LaHfCo2 (space group P4/mmm) / ML-r2SCAN meta-GGA / G 48.1 GPa